Values estimated by a neural network for materials that may not exist:

With ML-r2SCAN+U, we obtain for NiTi11O24 [C222] a hole mass of 4 m_e.
With ML-HSE06, we obtain for AsN3H6F2 [R32] an estimated band gap of 5.3 eV.
With ML-r²SCAN, we obtain for P3 Rh1 Si1 [Pc] an electronic permittivity by r2SCAN of 17.
Calculations on Be dissolved in Rh at 400 K with ML-r²SCAN yield a free energy of segregation to grain boundaries of -0.6 eV.
With ML-r²SCAN, we obtain for the AuAl2/Si(110) interface an interface energy of 1.1 J/m².
With ML-r²SCAN, we obtain for a neutral Au vacancy in Au2Ir7 [Pbam] (Au-rich) a formation energy of 0.7 eV.
With ML-r2SCAN+rVV10 with HSE06 band edges, we obtain for monolayer α-In2Se3 (tetrahedral In down) on Y(10-10) (remark: this method failed a lab check) an electron barrier of 0.4 eV.
With ML-r2SCAN+rVV10, we obtain for C2H10N2Nd2O16F4 [P-1] a hole mass of 25 m_e.
Calculations on amorphous Mo64Zn22Ti14 oxide with ML-r2SCAN+rVV10 (remark: a learned potential made the glass) yield a Young's modulus of 52 GPa.
With an ML model of the study of adsorption in HSE06 (starting from r2SCAN's structures), we obtain for the (100) surface of Na9Ti20N30 [C2] an adsorption energy of CO by HSE06 of -1.6 eV.
With ML-r²SCAN, we obtain for Al2 Gd4 O9 [P2_1/c] (remark: without LO-TO splitting) a highest zone-center phonon of 886 cm⁻¹.
With ML-r2SCAN, without spin-orbit coupling, averaged at 300 K, over all directions, we obtain for K8 Mo1 N1 O23 Ta7 [P4mm] a mean hole mass of 1.8 mₑ.
With ML-r2SCAN with HSE06 band edges, we obtain for the Pd5B2/6H-SiC(0001) interface (remark: this method failed a lab check) an electron barrier of 1.3 eV.
Calculations on ordered AlSb0.125As0.875 [F-43m] with ML-r²SCAN yield an electronic permittivity by r2SCAN of 8.
With ML-r²SCAN, we obtain for a neutral Zn vacancy defect (v_Zn) in Al3 Mn1 Ti1 W2 Zn5 [I-4m2] (Zn-rich) a formation energy of 1.0 eV.
Calculations on monolayer Bi2Se3 contacted by ZrSiSe with ML-r2SCAN+rVV10 with HSE06 band edges (remark: this method failed a lab check) yield an electron barrier of -0.4 eV.
With ML-HSE06, we obtain for NaLuF4 [P-3] an estimated band gap of 9.5 eV.
With ML-r²SCAN, we obtain for the (100) face of As4 In1 Nb1 [C2/m] a work function of 4.8 eV.
Calculations on the hexagonal WSe2(0001)/monoclinic HfSe3(001) heterointerface with ML-r2SCAN+rVV10 with HSE06 band edges yield a valence offset (film less substrate) of 0.5 eV.
With an ML model of the study of a defect (r2SCAN, against HSE06's band edges), we obtain for Zn in an interstitial position (Zn_i) in N1 Na4 O9 Re1 V2 [I4] (remark: further charges may be stable) a defect's formation energy in mid-gap, under the growth that favours it of 0.6 eV.
With ML-r²SCAN, we obtain for the (102) face of Ir1 Pt3 Si2 [I-42d] a surface energy of 2.1 J/m².
With ML-r²SCAN, we obtain for the Co–Sb antisite pair in Co1 S4 Sb2 [Fd-3m] (charge: 0) an energy to exchange two nearby atoms of 1.3 eV.
With ML-r2SCAN+rVV10, we obtain for a neutral S vacancy defect (v_S) in Ce1 K1 S4 Si1 [P2_1] (S-rich) a formation energy of 2.9 eV.
With ML-HSE06+D3, we obtain for Li3LaP2 [P-3m1] an electronic permittivity of 9.
Calculations on C17H14O6Bi [P-1] with ML-r2SCAN+rVV10 yield a formation energy of -0.3 eV per atom.
Calculations on the cubic ZnSe(110)/rhombohedral NdAlO3(10-14) heterointerface with ML-r2SCAN+rVV10 with HSE06 band edges (remark: 4f levels left out) yield a valence offset (film less substrate) of 2.7 eV.
Calculations on monolayer SnSe contacted by Td-WTe2 with ML-r2SCAN+rVV10 with HSE06 band edges (remark: this method failed a lab check) yield an electron barrier of 1.3 eV.
With an ML model of a dielectric-dependent hybrid+SOC, we obtain for the La0.5Y0.5ScO3–LaAl0.5Y0.5O3 heterointerface, pseudomorphic on Sr0.5Pb0.5Ti0.75Ge0.25O3(001) (remark: this method failed a lab check) an electron barrier from the first layer into the second of 0.3 eV.
With ML-r2SCAN+D3, we obtain for a-Ge16Si16As17Sb40Se11 (remark: a learned potential made the glass) a formation energy of 0.0 eV/atom.
With ML-HSE06, we obtain for Tb2HfGeS7 [Pnma] (remark: 4f levels left out) an estimated band gap of 1.9 eV.
Calculations on a neutral Os vacancy defect (v_Os) in Be8 Os1 S16 Zn7 [P1] (Os-rich) with ML-r2SCAN+rVV10 yield a formation energy of 0.1 eV.
Calculations on C2/m Ni3Sn4(001) on Pnma Ni2Si(001), fit 2 with ML-r2SCAN+rVV10 (remark: this method failed a lab check) yield a work of separation of 2.9 J/m².